formula & method & remark & n-type SBH [eV] \\
\hline
Ir2Si on InGaP2(001) & ML-r2SCAN with HSE06 band edges & this method failed a lab check & 0.8 \\
V₃Sn/Si(110) Schottky junction, with B segregation & ML-r2SCAN with HSE06 band edges & this method failed a lab check & 0.4 \\
HfSi/AlN(000-1) Schottky junction & ML-r2SCAN with HSE06 band edges & this method failed a lab check & 2.2 \\
WB on GaN(000-1) & ML-r2SCAN with HSE06 band edges & this method failed a lab check & 0.3 \\
ErGa2 on Ge(001) & ML-r2SCAN with HSE06 band edges & this method failed a lab check; 4f levels left out & 0.3 \\
ScNiSi/CdZnTe₂(001) Schottky junction & ML-r2SCAN with HSE06 band edges & this method failed a lab check & 0.6 \\
HfOs/H-terminated diamond(100) Schottky junction & ML-r2SCAN with HSE06 band edges & this method failed a lab check & 4.4 \\
Pd₂Ge/Ge(100) Schottky junction & ML-r2SCAN with HSE06 band edges & this method failed a lab check & 0.7 \\
ZrC/BP(001) Schottky junction & ML-r2SCAN with HSE06 band edges & this method failed a lab check & 1.0 \\
ErBi/F-terminated diamond(100) Schottky junction & ML-r2SCAN with HSE06 band edges & this method failed a lab check; 4f levels left out & 0.6 \\
ZrB₁₂/ZnTe(001) Schottky junction & ML-r2SCAN with HSE06 band edges & this method failed a lab check & 1.0 \\
Pd₅In₃/GaP(110) Schottky junction & ML-r2SCAN with HSE06 band edges & this method failed a lab check & 1.4 \\
VPd₃/GaN(0001) Schottky junction & ML-r2SCAN with HSE06 band edges & this method failed a lab check & 1.1 \\
Tb on ZnO(000-1) & ML-r2SCAN with HSE06 band edges & this method failed a lab check; 4f levels left out & -0.1 \\
Hf₃Ge₂/6H-SiC(0001) Schottky junction & ML-r2SCAN with HSE06 band edges & this method failed a lab check & 0.7 \\
PtGa₂/InGaAs₂(001) Schottky junction & ML-r2SCAN with HSE06 band edges & this method failed a lab check & 0.1 \\
V₂Ga₅/AlN(10-10) Schottky junction & ML-r2SCAN with HSE06 band edges & this method failed a lab check & 2.5 \\
CaAu₅/Ge(100) Schottky junction & ML-r2SCAN with HSE06 band edges & this method failed a lab check & 0.4 \\
YAu/Si(100) Schottky junction, with As segregation & ML-r2SCAN with HSE06 band edges & this method failed a lab check & 0.1 \\
VFe/O-terminated diamond(100) Schottky junction & ML-r2SCAN with HSE06 band edges & this method failed a lab check & 3.0 \\
Ir2Si on InAlP2(001) & ML-r2SCAN with HSE06 band edges & this method failed a lab check & 1.1 \\
MgCu2 on H-terminated diamond(001) & ML-r2SCAN with HSE06 band edges & this method failed a lab check & 4.4 \\
Pt₃Sn/CdZnTe₂(001) Schottky junction & ML-r2SCAN with HSE06 band edges & this method failed a lab check & 0.7 \\
IrO₂/Ge(110) Schottky junction & ML-r2SCAN with HSE06 band edges & this method failed a lab check & 0.4 \\